1. a-Si-B-O-N (cation ratio Si:B = 80:20, N/(N+O) = 0.52): ML-r²SCAN (remark: a learned potential made the glass) static relative permittivity ε$_r$ 5.77
2. Al$_3$Ga$_2$Fe$_3$B$_6$ in Cc, (010)-oriented surface: ML-r²SCAN work function 4.52 eV